Estimates for ideal, clean interfaces

[estimated r2SCAN+rVV10] Co2AlSi2(01-11) (P-3m1) deposited on ZrB12(100) (Fm-3m): work of separation = 2.9 J/m²
[estimated r2SCAN+rVV10] Zr5Si3(10-10) (P63/mcm) deposited on Hf5Al3N(10-10) (P63/mcm): work of separation = 4.3 J/m²